# Output of a DFT surrogate (not simulated directly)

According to ML-r2SCAN with spin–orbit coupling, Li2Th(AsO4)2 (space group P21) has a spin-splitting coefficient α for conduction electrons of 0.0854 eV Å. At the ML-r2SCAN meta-GGA level, AcRh$_{4}$B$_{4}$ (space group P4$_{2}$/nmc) shows a V/N of 12.5 Å^3/atom. According to ML-r2SCAN with spin–orbit coupling, RbSrCdCl₅ (space group Cmm2) has a spin-splitting coefficient α for conduction electrons of 0.0656 eV Å. According to ML-r2SCAN shifted to the HSE06 gap, SrMgOS (space group Cmc2$_{1}$) has a lowest photon energy with direct absorption coefficient α$_{dir}$ ≥ 10 μm⁻¹ of 5.20 eV. At the ML-r2SCAN meta-GGA level, LiTa16Ni2O13 (space group Immm) shows a logarithmic derivative of the magnetic moment with respect to volume of 2.83. According to ML-r2SCAN meta-GGA, Sr3Ga4Zn7 (space group C2/m) has an absorptance averaged over the solar spectrum in the opaque limit of 34.5 %. According to ML-r2SCAN meta-GGA, ZnFeIrSi (space group F$\bar{4}$3m) has a wavelength of the reflectance dip of 463 nm. According to ML-r2SCAN meta-GGA, Ba$_{2}$CoGe$_{4}$Sn$_{2}$ (space group I4/mmm) has an elastic constant C$_{66}$ of 31.5 GPa.